Estimated by a model fitted to DFT

We ran ML-r²SCAN+rVV10 on P63/mmc Ti(0001) on P-6m2 WN(0001) and found that its ideal work of separation is 7.63 J/m2.

We ran ML-r²SCAN+rVV10 on Ce(001) on MoSi2(110) (molybdenum disilicide structure) (remark: this method has passed no lab check, and failed one on pairs that react) and found that its ideal work of separation is 2.93 J/m2.

We ran ML-r²SCAN+rVV10 on SiO$_2$(001) (I$\bar{4}$2d) covered by cubic Sc$_4$C$_3$(100) and found that its ideal work of separation is 3.23 J/m2.

When cubic CdS(110) covered by cubic TiN(100) is calculated with ML-r²SCAN+rVV10 (remark: this method failed a lab check: work of separation), the ideal work of separation is 0.7 J/m2.

When zinc-blende BN(100) covered by orthorhombic InPO$_4$(011) is calculated with ML-r²SCAN+rVV10, the ideal work of separation is 2.17 J/m2.

We ran ML-r²SCAN+rVV10 on body-centered cubic Nb(110) covered by rutile-type RuO$_2$(101) and found that its ideal work of separation is 4.99 J/m2.

When tetragonal CuInSe$_2$(103) covered by orthorhombic Cr$_3$C$_2$(001) is calculated with ML-r²SCAN+rVV10 (remark: this method failed a lab check: work of separation), the ideal work of separation is 2.64 J/m2.

When cubic Cs$_2$GeF$_6$(111) covered by NaCl-type NaI(100) is calculated with ML-r²SCAN+rVV10, the ideal work of separation is 0.18 J/m2.